Rough figures, taken from calculations and perturbed at random

Calculations on C in place of one O atom paired with a vacancy on the O site in polar orthorhombic HfO2 with approximate HSE06 (remark: the host may rearrange around C_O–v_O(+6); C_O–v_O(+6) may not be converged; the host may rearrange around C_O(+4)) yield a binding energy (attraction positive) for C_O(+4) + v_O(+2) → C_O–v_O(+6) of -0.47 eV.
Calculations on the Zn_Ga-V_Ga pair in zinc-blende GaAs with approximate HSE06 (remark: Zn_Ga–v_Ga(0) can rearrange into a lower defect; the host may rearrange around Zn_Ga–v_Ga(0); Zn_Ga–v_Ga can rearrange into a lower defect; v_Ga can rearrange into a lower defect) yield an energy lowering upon pairing, Zn_Ga(-1) + v_Ga(0) + h⁺ → Zn_Ga–v_Ga(0) of 0.7 eV.
Calculations on C on the O sublattice as a nearest neighbour of the F_i defect in monoclinic ZrO2 with approximate HSE06 (remark: C_O–F_i(0) can rearrange into a lower defect; the host may rearrange around C_O–F_i(0); C_O–F_i can rearrange into a lower defect; F_i can rearrange into a lower defect) yield a binding energy (attraction positive) for C_O(+1) + F_i(-1) → C_O–F_i(0) of 2.21 eV.
Calculations on the N_O-Na_Zn complex in B4 ZnO with approximate HSE06 (remark: a level of Na_Zn may be missing) yield a binding energy (positive if they attract) (Fermi level at the conduction band's bottom) of -0.61 eV.
With approximate HSE06, we obtain for In on the Ga sublattice as a nearest neighbour of a single Ti atom replacing Ga in beta-Ga2O3 (C2/m) a binding energy of the neutral pair of -0.49 eV.
Calculations on a complex of C at an O site and a Cu atom at an interstitial site in α-quartz SiO2 (P3221) with approximate HSE06 yield an energy lowering upon pairing, C_O(-2) + Cu_i(+1) → C_O–Cu_i(-1) of 3.38 eV.
With approximate HSE06, we obtain for the nearest-neighbour pair of La at a site normally held by Zr and N occupying one O site in zircon (ZrSiO4) a complex binding energy for total charge -1 of -0.13 eV.
Calculations on Ca on Al's site next to Ca on Al's site in wurtzite AlN (P63mc) with approximate HSE06 yield a binding energy (positive if they attract) (Ca_Al(0) + Ca_Al(0) → Ca_Al–Ca_Al(0)) of -0.03 eV.
Calculations on selenium at a silicon site beside a bismuth atom occupying a silicon site in Si-I with approximate HSE06 yield a pair binding energy (Bi_Si(+1) + Se_Si(0) → Bi_Si–Se_Si(+1)) of 0.92 eV.
Calculations on tin on the indium site beside oxygen replacing a phosphorus atom in zinc-blende InP with approximate HSE06 yield a complex binding energy with E_F at mid-gap of -0.03 eV.
With approximate HSE06, we obtain for O on C's site next to a vacancy of C in 4H-SiC (P63mc) a binding energy when E_F lies at the valence band's top of -1.81 eV.
Calculations on Ti at a site normally held by Si paired with one H atom in an interstitial position at nearest-neighbour distance in β-Si3N4 (P63/m) with approximate HSE06 yield a charge-conserving binding energy for Ti_Si(-1) + H_i(+1) → Ti_Si–H_i(0) of 0.59 eV.
With approximate HSE06, we obtain for the Cl_O-H_i pair in Cu2O (Pn-3m) a binding energy (positive if they attract) (between neutral defects) of 1.57 eV.
With approximate HSE06, we obtain for the first-neighbour pair formed by a vacancy on the O sublattice and the N-on-O substitution in litharge-type SnO a neutral binding energy of 0.87 eV.
Calculations on substitutional phosphorus on the tellurium sublattice paired with the zinc vacancy in zinc-blende ZnTe with approximate HSE06 (remark: P_Te–v_Zn can rearrange into a lower defect) yield a pair binding energy at total charge -2 of 0 eV.
With approximate HSE06, we obtain for the As_Te-In_Cd pair in zinc-blende CdTe (F-43m) a binding energy (positive if they attract) (between neutral defects) of 1.7 eV.